Machine-learning estimates, not calculations

Q: What does ML-HSE06 give for a vacant Si site beside P replacing a Si atom in 4H-SiC?
A: The binding energy (Fermi level at the valence band's top) is 0.03 eV.

Task: estimate the surrogate HSE06 result for an interstitial N atom immediately neighbouring substitutional B on the Hf site in ferroelectric orthorhombic HfO2.
Answer: binding energy associated with B_Hf(+1) + N_i(+3) → B_Hf–N_i(+4) 3.86 eV